ScReRu2 (P21/m, no. 11) | ML-r²SCAN | predicted bandgap energy: 0.0 eV
Ti5Co12Ni8Ag3Ru2 (I4mm, no. 107) | ML-r²SCAN | predicted bandgap energy: 0.0 eV
CaInIrO6 (P2/m, no. 10) | ML-r²SCAN | predicted bandgap energy: 0.0 eV
La3Mo2WO12F3 (P21/c, no. 14) | ML-r²SCAN+rVV10 | predicted bandgap energy: 4.1 eV
CoYMn2 (P3, no. 143) | ML-r²SCAN | predicted bandgap energy: 0.0 eV
IrIn31Cu32 (Cm) | ML-r²SCAN+rVV10 | predicted bandgap energy: 0.0 eV
SnHg2As4S9 (P21/m, no. 11) | ML-r²SCAN+rVV10 | predicted bandgap energy: 1.1 eV
Ba2RhPd3As4 (P-4m2, no. 115) | ML-r²SCAN | predicted bandgap energy: 0.0 eV